# Machine-learning estimates for possibly hypothetical materials

According to ML-HSE06, amorphous Mo59Si41 oxynitride with 28% N (remark: a learned potential made the glass) has an estimated energy gap including band tails of 2.83 eV. At the ML-r²SCAN+rVV10 level, YPO4 (110) [I41/amd] on B2O3 (100) [C2/m] (remark: this method failed a lab check) shows a W_sep of 0.48 J/m2. According to ML-PBEsol, trigonal Nb3AlV2W6 (P-3) has a shear modulus of 83 GPa. At the ML-r²SCAN+rVV10 level, non-crystalline Zn0.73Sn0.18In0.09O1.23 (remark: a learned potential made the glass) shows a formation energy of -1.62 eV/atom. According to ML-r²SCAN+rVV10, Cu3NbS4 (110) [P-43m] on LaAlO3 (11-20) [R-3c] (remark: this method failed a lab check) has a W_sep of 1.01 J/m2. At the ML-r2SCAN level, non-crystalline Hf0.35Bi0.28Zr0.24Si0.13O1.86 (remark: a learned potential made the glass) shows a static dielectric constant of 19.9. According to ML-r2SCAN, tetragonal V2Ni9Sb (P4/mmm) has a compression modulus of 212 GPa. At the ML-r2SCAN level, a neutral Al vacancy in InAlO (Pm) (Al-rich) shows a defect formation energy of 3.00 eV. At the ML-r2SCAN level, monoclinic Al5O7(010) (C2/m) shows an electron work function of 3.77 eV. According to ML-r2SCAN, monoclinic SrMg2O3 (C2/c) has an electronic dielectric constant of 3.18. According to ML-r²SCAN with hybrid band edges, amorphous Al0.9Pr0.1O0.91N0.39 on a 4H-SiC substrate (remark: a learned potential made the glass; this method failed a lab check; 4f levels left out) has a CBM of Al0.9Pr0.1O0.91N0.39 relative to 4H-SiC of 0.65 eV. At the ML-r²SCAN+rVV10 level, non-crystalline Sn0.45Ga0.43Nb0.12O1.845 (remark: a learned potential made the glass) shows a formation energy of -1.99 eV/atom. At the ML-r2SCAN level, the YNi–H-terminated diamond (001) interface shows an interfacial energy γ of 1.20 J/m2. At the ML-r²SCAN+rVV10 with HSE06 band edges level, a FeAs2 (010) [Pnnm]/CaPtO3 (001) [Cmcm] heterostructure, lattice match 2 shows a VBM of FeAs2 relative to CaPtO3 of 0.52 eV. At the ML-r2SCAN level, orthorhombic Y4BiS2(023) (Cmcm) shows a surface formation energy of 0.92 J/m2. At the ML-r2SCAN level, La and Te on each other's sites in La2Te (I4/mmm) (charge: 0) shows an energy cost of swapping two nearby atoms of 3.12 eV. According to ML-r²SCAN+rVV10, monoclinic BiMg2AlO6(111) (P21/c) has an ionization potential (IP) of 6.65 eV. At the ML-r2SCAN level, monoclinic BaTaTlHgO6 (Cc) shows an isotopically pure average lattice thermal conductivity at 300 K (r2SCAN, BTE) of 1.63 W/(m·K). At the ML-r2SCAN level, an amorphous SiO2–HfO2 dielectric stack incorporating an interlayer of thallium oxide (remark: a learned potential made the glass; this method failed a lab check; the HfO2 is largely crystalline) shows a V_t shift of -1.157 V. According to ML-r2SCAN, the (210) surface of Cd2ScTaO6 (P21/m) has an ionization potential (IP) of 6.49 eV. At the ML-HSE06 + spin-orbit coupling level, the GaAs1−xSbx (x = 0.3125)/InxAl1−xAs (x = 0.3125) heterojunction on a (110) GaAs substrate (remark: this method failed a lab check) shows a CBM of In0.3125Al0.6875As relative to GaAs0.6875Sb0.3125 of 0.00 eV. According to ML-r²SCAN+rVV10, the Ta (110)–MoSi-terminated Mo3Si (001) interface (remark: this method failed a lab check) has a W_sep of 4.75 J/m2. At the ML-r²SCAN+rVV10 level, ZrS (001) [P4/nmm] on ZnF2 (110) [P42/mnm], lattice match 2 (remark: this method failed a lab check) shows a W_sep of 0.67 J/m2. According to ML-HSE06 + spin-orbit coupling, the AlxGa1−xAs (x = 0.5)/InxAl1−xP (x = 0.75) heterojunction on a (110) InAs0.4375P0.5625 substrate (remark: this method failed a lab check) has a CBM of In0.75Al0.25P relative to Al0.5Ga0.5As of 0.02 eV.